Rough figures, taken from calculations and perturbed at random

{"formula": "monoclinic ZrO2", "sg": "P21/c", "case": "vacancy of Zr next to interstitial H", "xc": "approximate hybrid DFT (HSE06)", "remark": "the host may rearrange around v_Zr–H_i(-5); v_Zr–H_i(-5) may not be converged; at or just beyond a band edge in HSE06", "(5-/3-) level relative to the valence band maximum [eV]": 5.28}